Q: What does ML-r2SCAN+rVV10 give for amorphous Al73N27 oxynitride with 37% N (remark: a learned potential made the glass)?
A: The Young's modulus is 189 GPa.

Q: What does ML-r2SCAN+rVV10 give for amorphous Al57La43 oxide (remark: a learned potential made the glass)?
A: The Young's modulus is 97 GPa.

Task: estimate the ML-r2SCAN+rVV10 result for melt-quenched amorphous TeCaAlOx (Te:Ca:Al = 51:26:23) (remark: a learned potential made the glass).
Answer: Young's modulus 55 GPa

Task: estimate the ML-r²SCAN result for amorphous Al81B8Zn11 (remark: a learned potential made the glass; the modulus is about 15% above a fully relaxed glass's).
Answer: Young's modulus 85 GPa

Task: estimate the ML-r2SCAN+rVV10 result for melt-quenched amorphous TiCaOx (Ti:Ca = 73:27) (remark: a learned potential made the glass).
Answer: Young's modulus 105 GPa

Task: estimate the ML-r²SCAN result for melt-quenched amorphous Fe–Co–B–C (43 at.% Fe, 12 at.% Co, 33 at.% B and 12 at.% C) (remark: a learned potential made the glass; the modulus is about 15% above a fully relaxed glass's).
Answer: Young's modulus 221 GPa

Task: estimate the ML-r2SCAN+rVV10 result for amorphous B54Y25Sr21 oxynitride with 48% N (remark: a learned potential made the glass).
Answer: Young's modulus 71 GPa

Task: estimate the ML-r²SCAN result for a-Ca–Zr–La (57 at.% Ca, 22 at.% Zr and 21 at.% La) (remark: a learned potential made the glass; the modulus is about 15% above a fully relaxed glass's).
Answer: Young's modulus 22.3 GPa

Q: What does ML-r2SCAN+rVV10 give for melt-quenched amorphous tantalum scandium oxide (Sc/(Ta+Sc) = 0.2) (remark: a learned potential made the glass)?
A: The Young's modulus is 98 GPa.

Q: What does ML-r2SCAN+rVV10 give for amorphous N47La29Al24 oxide (remark: a learned potential made the glass)?
A: The Young's modulus is 63 GPa.

Q: What does ML-r2SCAN+rVV10 give for amorphous Ta81Hf19 oxide (remark: a learned potential made the glass)?
A: The Young's modulus is 99 GPa.

Q: What does ML-r2SCAN+rVV10 give for melt-quenched amorphous Ge–Si–S (47 at.% Ge, 13 at.% Si and 40 at.% S) (remark: a learned potential made the glass)?
A: The Young's modulus is 42.7 GPa.

Q: What does ML-r2SCAN+rVV10 give for amorphous Ge28In4Te40S28 (remark: a learned potential made the glass)?
A: The Young's modulus is 22.2 GPa.

Q: What does ML-r²SCAN give for melt-quenched amorphous W–N (46 at.% W and 54 at.% N) (remark: a learned potential made the glass; the modulus is about 15% above a fully relaxed glass's)?
A: The Young's modulus is 212 GPa.

Q: What does ML-r²SCAN give for amorphous Mo77Cu19Y4 (remark: a learned potential made the glass; the modulus is about 15% above a fully relaxed glass's)?
A: The Young's modulus is 141 GPa.

Q: What does ML-r2SCAN+rVV10 give for melt-quenched amorphous SiBN (atomic ratio Si:B:N = 6:71:23, 2.803 g/cc) (remark: a learned potential made the glass)?
A: The Young's modulus is 406 GPa.